compound	space group	system	method	remark	result
1L-InSe/Ru(0001) interface	-	-	ML-r²SCAN+rVV10 with HSE06 band edges	this method failed a lab check	electron injection barrier 0.46 eV
amorphous Si44B41Nb15 oxynitride with 47% N	-	-	ML-r²SCAN+rVV10	a learned potential made the glass	E_form -1.86 eV atom⁻¹
CdInAsTe	R3m	interstitial H	an ML model of the study of a defect (r²SCAN+rVV10, against HSE06's band edges)	further charges may be stable	defect formation energy for a midgap Fermi level, minimized over the allowed atomic chemical potentials 1.28 eV
In₉Ti₃₂C₂₁N₅	Pm	-	ML-r2SCAN meta-GGA	-	electrical resistivity at 300 K 34.6 μΩ-cm
Cu₃Ba₅Te₄As₃S₇	Pm	neutral sulfur vacancy (V_S), S-rich	ML-r2SCAN meta-GGA	-	defect formation enthalpy ΔH_f 1.87 eV
BRuSi₂	P2₁	-	ML-r²SCAN, quasi-harmonic to first order	-	direction-averaged linear expansion coefficient α_L(300 K) computed with the r2SCAN functional 6.0 10⁻⁶/K
La₂B₂GeSi	P6̄m2	(202̄3) face	ML-r2SCAN meta-GGA	-	surface energy per unit area 1.13 J m-2
InP3 on InP(001)	-	-	ML-r²SCAN with HSE06 band edges	this method failed a lab check	electron injection barrier 0.36 eV
Hg₆Zn₄Te₂Se₇S	Imm2	-	ML-r²SCAN and r²SCAN+rVV10	-	low-frequency dielectric constant 18.0
Gd₂LaGe₃Cl₂	I4/mmm	-	ML-r²SCAN+rVV10	-	estimated bandgap 0.00 eV
Dy₅Gd₃O₁₂	P1	-	ML-HSE06 hybrid DFT	4f levels left out	estimated bandgap 5.41 eV
CuLa₃O₆	P2/m	(001) face, from the bulk band edges	ML-r2SCAN meta-GGA	-	IP 5.55 eV
1L-MoSi₂N₄/Tl(101̄0) interface	-	-	ML-r²SCAN+rVV10 with HSE06 band edges	this method failed a lab check	electron injection barrier 0.08 eV
bcc Ta	-	dilute solid solution of iron	ML-r2SCAN meta-GGA	-	enthalpy of solution from the pure element 0.37 eV
1L-WSe₂ with a Ta₀.₇Ga₀.₃O₂.₂ overlayer	-	-	ML-r²SCAN with hybrid band edges	a learned potential made the glass; this method failed a lab check	conduction band offset (Ta₀.₇Ga₀.₃O₂.₂ relative to WSe₂) 0.48 eV
Sr₂SiO₄	Pnma	(001) face, from the bulk band edges	ML-HSE06 hybrid DFT	-	IP 5.31 eV
Pm-3m NbIr3(100) on Fm-3m PbPo(111)	-	-	ML-r²SCAN+rVV10 with HSE06 band edges	this method failed a lab check	electron injection barrier -0.51 eV
Ba2BiNbO6	R-3	O vacancy, in the growth that favours it most	ML-r²SCAN with HSE06 band edges	further charges may be stable	formation energy (E_F = E_g/2) 1.20 eV
Ti₂ScC₂	Immm	(001) face	ML-r2SCAN meta-GGA	-	work function φ 2.42 eV
AgCu₂Y	Fm3̄m	(331) face	ML-r2SCAN meta-GGA	-	work function φ 3.38 eV
Sr2SbBi2	P4/mbm	-	ML-HSE06 hybrid DFT	-	estimated bandgap 0.00 eV
Cd₀.₃₇₅Mg₀.₆₂₅Te/CdTe heterojunction on Zn₀.₇₅Cd₀.₂₅Te(001)	-	-	ML-HSE06+SOC	this method failed a lab check	valence band offset ΔE_v (positive if lower in CdTe) -0.47 eV
CsRhTeO6	P312	(20-21) surface	ML-GGA-PBEsol	-	surface energy per unit area 0.50 J m-2
C₁₁H₁₆Ga₃	C222₁	-	ML-r²SCAN+rVV10	-	bulk modulus B_0 13.1 GPa